ML-r2SCAN+rVV10 with HSE06 band edges predicts that a film of hexagonal MoS₂ (0001) on CuGaTe₂ (103) has a VBO (MoS₂ − CuGaTe₂) of -0.6 eV.
ML-r²SCAN predicts that Ni2Ta11Se8 (space group Pnnm) has a shear modulus of 50 GPa.